Q: What does ML-DFT-r2SCAN give for Hf₂NbTe₂ (space group I4/mmm)?
A: The interband contribution to ε_2 at 1.5 eV is 11.8.